Machine-learning estimates, not calculations

ZnO (P63mc), -1 state of La_Zn–V_Zn pair, wurtzite by surrogate r2SCAN → diffusion barrier 1.66 eV
alpha-Al2O3, K_i interstitial beside substitutional Ag on the Al sublattice by ML-predicted HSE06 → binding energy for all-neutral constituents 7.71 eV
2H-MoS2 (P63/mmc), Na_Mo-Re_Mo pair by ML-HSE06 → binding energy with pair and constituents neutral 1.75 eV
wurtzite AlN (P63mc), S_N-Y_Al complex by ML-estimated HSE06 (remark: shallow levels aren't counted) → thermodynamic charge transition level (0/-1) from the valence band 5.6 eV
C (Fd-3m), interstitial Fe atom adjacent to B at a site normally held by C by estimated HSE06 → binding energy when E_F lies at the conduction band's bottom -0.04 eV
cuprite Cu2O, nearest-neighbor pair of a Mn interstitial and Mg replacing a Cu atom by ML-HSE06 → binding energy in the neutral charge state 1 eV
fluorite CeO2, Cl atom at an interstitial site beside Mn replacing a Ce atom by ML-predicted HSE06 (remark: shallow levels aren't counted) → ε(+2/+1) − E_V 0.96 eV
wurtzite GaN, one Hf atom in place of a host Ga atom adjacent to substitutional Se on the N site by estimated HSE06 → complex binding energy with E_F at the conduction band's bottom -0.72 eV